Estimates for ideal, clean interfaces

Ag2SeO4 (001)/Ba3V2O8 (0001) by ML-estimated r2SCAN+rVV10 → ideal work of separation 0.55 J/m^2
P21/m TiS3(10-1) on R-3m Th3N4(0001) by ML-estimated r2SCAN+rVV10 → ideal work of separation 0.8 J/m^2
Cmcm TiSi2(010) on I4/mmm Y2BiO2(001) by ML-estimated r2SCAN+rVV10 → ideal work of separation 2.77 J/m^2
CuTe (001)/YNiBi (100) by ML-estimated r2SCAN+rVV10 (remark: this method failed a lab check: work of separation) → ideal work of separation 0.94 J/m^2